* Cu3Ga2Sn (space group P4/mmm): ML-r²SCAN predicted E_g 0.00 eV
* Zn10Hf4In2KO2 (space group No. 187): ML-r²SCAN predicted E_g 0.00 eV
* RbBa3Ce3PaAs8 (space group P-1): ML-r²SCAN predicted E_g 0.68 eV
* Al10Cr7S2 (space group No. 162): ML-r²SCAN predicted E_g 0.00 eV
* Zn5Nb3Ti5Y2 (space group No. 42): ML-r²SCAN predicted E_g 0.00 eV
* CdPt2Ni (space group No. 123): ML-r²SCAN predicted E_g 0.00 eV
* Sc3SbTe2 (space group No. 40): ML-r²SCAN predicted E_g 0.00 eV
* ZrIn3Cu10P2Pd10 (space group Pm): ML-r²SCAN predicted E_g 0.00 eV
* Pd6TiAu (space group No. 123): ML-r²SCAN predicted E_g 0.00 eV
* CuCrNi2O6 (space group No. 65): ML-r2SCAN+U predicted E_g 0.00 eV
* Zr6Sc2C7 (space group No. 8): ML-r²SCAN predicted E_g 0.00 eV
* GeC2O6 (space group No. 205): ML-r²SCAN predicted E_g 4.63 eV
* AlInZrSc (space group No. 99): ML-r²SCAN predicted E_g 0.00 eV
* Cu8Si3SnGePb (space group No. 129): ML-r²SCAN predicted E_g 0.00 eV
* TcTlO3 (space group No. 221): ML-r²SCAN predicted E_g 0.00 eV
* MgAlV10Si4Ge2 (space group R3m): ML-r²SCAN predicted E_g 0.00 eV